Machine-learning estimates, not calculations

Formula, Method, Remark, Result
RuO2 (100) [P4_2/mnm] covered by HfB2 (10-11) [P6/mmm], ML-estimated r2SCAN+rVV10, -, separation work 3.9 J/m^2
Pt2Si3 (0001) [P6_3/mmc] covered by Zr5Si3 (0001) [P6_3/mcm], ML-estimated r2SCAN+rVV10, -, separation work 3.3 J/m^2
CaO (100) [Fm-3m] covered by LaZn5 (11-21) [P6/mmm], ML-estimated r2SCAN+rVV10, this method failed a lab check: work of separation, separation work 1 J/m^2
6H SiC (0001)B covered by Pd2Si (0001) [P-62m], ML-estimated r2SCAN+rVV10, this method failed a lab check: work of separation, separation work 3.8 J/m^2
SrTa2O6 (100) [Pnma] covered by Ba3SnO (110) [Pm-3m], ML-estimated r2SCAN+rVV10, this method failed a lab check: work of separation, separation work 1.2 J/m^2
PtIn2 (111) [Fm-3m] covered by Gd2BiO2 (101) [I4/mmm], ML-estimated r2SCAN+rVV10, -, separation work 1 J/m^2
SrCuAs (10-10) [P6_3/mmc] covered by CoPt (001) [P4/mmm], ML-estimated r2SCAN+rVV10, this method failed a lab check: work of separation, separation work 2.1 J/m^2
Cmcm NiB(010) on R-3m NaInSe2(10-14), ML-estimated r2SCAN+rVV10, this method failed a lab check: work of separation, separation work 0.7 J/m^2
SrZnO2 (100) [Pnma] covered by Co (111) [Fm-3m], ML-estimated r2SCAN+rVV10, this method failed a lab check: work of separation, separation work 1.6 J/m^2
C2/c BiO2(100) on Fd-3m Mg2GeO4(111), ML-estimated r2SCAN+rVV10, -, separation work 2.1 J/m^2
BaAg5 (10-10) [P6/mmm] covered by TiSe2 (0001) [P-3m1], ML-estimated r2SCAN+rVV10, -, separation work 1.3 J/m^2
I4/mmm Y2BiO2(103) on Fm-3m Cu(110), ML-estimated r2SCAN+rVV10, -, separation work 1.6 J/m^2
Cu (110) [Fm-3m] covered by Re (0001) [P6_3/mmc], ML-estimated r2SCAN+rVV10, -, separation work 3.6 J/m^2
HfGeTe4 (010) [Cmc2_1] covered by Ir2P (110) [Fm-3m], ML-estimated r2SCAN+rVV10, this method failed a lab check: work of separation, separation work 1.1 J/m^2
HoTl (111) [Pm-3m] covered by LaPt2 (111) [Fd-3m], ML-estimated r2SCAN+rVV10, -, separation work 3 J/m^2
Li(110) on Ti-ended PbTiO3(100) (tetragonal perovskite structure), ML-estimated r2SCAN+rVV10, this method failed a lab check: a work of adhesion's change between two substrates, ideal work of separation (W_sep) 2 J/m^2
BaNb4O6 (001) [P4/mmm] covered by SrNb4O6 (001) [P4/mmm], ML-estimated r2SCAN+rVV10, -, separation work 2.7 J/m^2
KAs (001) [P2_12_12_1] covered by Nb5B6 (010) [Cmmm], ML-estimated r2SCAN+rVV10, this method failed a lab check: work of separation, separation work 2.7 J/m^2
TiB2 (0001) [P6/mmm] covered by ScNi2 (100) [Fd-3m], ML-estimated r2SCAN+rVV10, -, separation work 4.9 J/m^2
Fm-3m Ca(111) on Fm-3m HoN(100), ML-estimated r2SCAN+rVV10, this method failed a lab check: work of separation, separation work 1.4 J/m^2
HfSi2 (010) [Cmcm] covered by SrNbO3 (010) [Pnma], ML-estimated r2SCAN+rVV10, -, separation work 2.6 J/m^2
FeAl6 (001) [Cmcm] covered by Cu2GeTe3 (101) [Imm2], ML-estimated r2SCAN+rVV10, -, separation work 1.7 J/m^2
LaRh2 (111) [Fd-3m] covered by Ti6Ge5 (110) [Ibam], ML-estimated r2SCAN+rVV10, -, separation work 3.2 J/m^2
Zr (0001)/Co2Si-structured Ni2Si (210) stack, ML-estimated r2SCAN+rVV10, "this method has passed no lab check, and failed one on pairs that react", ideal work of separation (W_sep) 4.2 J/m^2
ZnTe (110) [F-43m] covered by Pb2ZrTiO6 (110) [I4mm] [perovskite (100)], ML-estimated r2SCAN+rVV10, -, separation work 0.5 J/m^2
Ni3Ge (110) [Pm-3m] covered by FeRh (110) [Pm-3m], ML-estimated r2SCAN+rVV10, -, separation work 4.5 J/m^2
I4/mcm Ta5Si3(110) on I4/mmm NbGa3(101), ML-estimated r2SCAN+rVV10, -, separation work 4.4 J/m^2
LiPd (0001) [P-6m2] covered by LaPd3 (100) [Pm-3m], ML-estimated r2SCAN+rVV10, -, separation work 2.8 J/m^2
AgCu2PS4 (010) [Pmn2_1] covered by AlNbO4 (001) [C2/m], ML-estimated r2SCAN+rVV10, -, separation work 0.3 J/m^2
Ga2O3 (100) [C2/m] covered by Ba3TiS5 (001) [I4/mcm], ML-estimated r2SCAN+rVV10, -, separation work 0.8 J/m^2
LiF (100) [Fm-3m] covered by PtCoO2 (0001) [R-3m], ML-estimated r2SCAN+rVV10, this method failed a lab check: work of separation, separation work 1 J/m^2
Fm-3m NbC(100) on I-4 BAsO4(100), ML-estimated r2SCAN+rVV10, this method failed a lab check: work of separation, separation work 0.7 J/m^2